Machine-learning estimates, not calculations

Task: estimate the ML-estimated r²SCAN+rVV10 result for tetragonal Zr5Te4 (110) on cubic ScS (100).
Answer: ideal work of separation 0.98 J/m2

Task: estimate the ML-estimated r²SCAN+rVV10 result for Pm-3m ErMg(110) on P-43m Cu3TaS4(100) (remark: this method failed a lab check: work of separation).
Answer: ideal work of separation 1.97 J/m2